{"compound": "InGa2VS6", "space_group": "C2/c", "system": "at 300 K", "method": "ML-r²SCAN", "phonon thermal diffusivity [mm²/s]": 1.3}
{"compound": "Fe(SeO4)Br", "space_group": "C2/c", "method": "ML-r2SCAN+U and HSE06", "reflectance R (hν < Eg)": 0.10}